Estimated by a model fitted to DFT

Q: What does ML-estimated r2SCAN+rVV10 give for PaN(100) [Fm-3m] on a ZrRh3(100) [Pm-3m] substrate?
A: The work of interfacial separation is 4.52 J/m².